Compound & Symmetry & Theory & Average electron effective mass [m_e] \\
\hline
CaCSiO5 & C2/c & ML-DFT (r2SCAN) & 0.9 \\